Machine-learning estimates for real and hypothetical materials (not first-principles results):

[ML-r²SCAN+U] Al19CrO30 in P1: estimated min. direct gap = 3.8 eV
[ML-DFT-HSE06] C24H40N2Ge2 in P-1: estimated min. direct gap = 3.9 eV
[ML-r²SCAN+rVV10] SrHgSbBr in R-3m: estimated min. direct gap = 0.5 eV
[ML-r²SCAN+rVV10] Cs2ThF6 in Fm-3m: estimated min. direct gap = 7.6 eV
[ML-r²SCAN+U+rVV10] K4CaPu3O12 in Im-3m: estimated min. direct gap = 1.1 eV
[ML-DFT-r2SCAN] HfTiO4 in P-421m: estimated min. direct gap = 3.0 eV
[ML-DFT-r2SCAN] Sr2USe2N2 in Pm: estimated min. direct gap = 1.1 eV
[ML-r²SCAN+U] Mn3Mo(PO4)4 in Cmc21: estimated min. direct gap = 0.8 eV
[ML-DFT-HSE06] Rb2K3IO6 in C2/m: estimated min. direct gap = 3.6 eV
[ML-r²SCAN+rVV10] BiGaAl2S6 in C2/c: estimated min. direct gap = 2.4 eV
[ML-DFT-HSE06] Li3LaN2 in I-42d: estimated min. direct gap = 2.6 eV
[ML-DFT-HSE06] SrCr2Se4 in Pbcm: estimated min. direct gap = 1.6 eV
[ML-r²SCAN0] Na4(OCN)I3 in Pnma: estimated min. direct gap = 6.3 eV
[ML-r²SCAN+U] GeSnO3 in Cc: estimated min. direct gap = 2.7 eV
[ML-DFT-HSE06] Bi7Sb7O17 in P-1: estimated min. direct gap = 1.8 eV
[ML-r²SCAN+rVV10] B15H8N2OS in P2_1: estimated min. direct gap = 2.4 eV
[ML-DFT-HSE06] Ca7SnAs6 in Ibam: estimated min. direct gap = 1.4 eV
[ML-r²SCANh] SbNb2O6 in P4_2/mnm: estimated min. direct gap = 0.8 eV
[ML-DFT-r2SCAN] InS in P2_1/c: estimated min. direct gap = 1.9 eV
[ML-DFT-r2SCAN] B5O3N3 in Ama2: estimated min. direct gap = 5.2 eV
[ML-r²SCAN+U] AlNpO4 in P2_1/c: estimated min. direct gap = 1.5 eV
[ML-DFT-r2SCAN] V4HgO7 in I41/amd: estimated min. direct gap = 0.4 eV
[ML-HSE06+D3] NiMo2O7 in C2: estimated min. direct gap = 3.6 eV
[ML-DFT-r2SCAN] CuZn3In2O7 in P6_3mc: estimated min. direct gap = 0.4 eV